ML-r²SCAN+U gives VCuAsO6 (space group P4_2nm) a CBM effective mass of 3.3 m_0.